Within ML-DFT (r2SCAN), Al14Gd4MnRhSr (C2/m) is found to have a ρ(300 K) of 56 μΩ cm.